Surrogate-model predictions

Q: What does ML-estimated HSE06 give for a Mo_Hf substitution paired with a Co interstitial in polar orthorhombic HfO2 (remark: shallow levels aren't counted)?
A: The position of the +1/0 level above the VBM is 4.18 eV.

Task: estimate the estimated HSE06 result for the 1NN complex of N on the C sublattice with Fe at a site normally held by C in 4H-SiC.
Answer: binding energy with pair and constituents neutral 1.87 eV

Q: What does surrogate HSE06 give for the P-on-O substitution and the W_Al substitutional defect on neighbouring sites in alpha-Al2O3 (R-3c)?
A: The charge-neutral pair binding energy is 3.34 eV.